# ML estimates for real and hypothetical materials (not simulated directly)

Q: What does ML-DFT (r2SCAN) give for monoclinic GaP3O9 (gallium metaphosphate) [P21/c, no. 14]?
A: The electronic permittivity is 2.5.

Q: What does ML-hybrid DFT (HSE06) give for monoclinic Be3(PO4)2·2H2O [C2/c, no. 15]?
A: The electronic permittivity is 2.3.

Q: What does ML-hybrid DFT (HSE06) give for SbS2 [P21]?
A: The electronic permittivity is 9.

Q: What does ML-r2SCAN+U and HSE06 give for triclinic Cr(SO4)F [P1, no. 1]?
A: The electronic permittivity is 2.9.

Task: estimate the ML-DFT (r2SCAN) result for monoclinic Li2LuInSe4 [P2/c, no. 13].
Answer: electronic permittivity 7.0

Task: estimate the ML-hybrid DFT (HSE06) result for orthorhombic Fr2HfBiF8 [Imm2, no. 44].
Answer: electronic permittivity 2.5

Task: estimate the ML-DFT (r2SCAN) result for Ca9CdSi2Te2As8 [C2/c].
Answer: electronic permittivity 9

Task: estimate the ML-hybrid DFT (HSE06) result for C14H12O2 [P-1].
Answer: electronic permittivity 3.0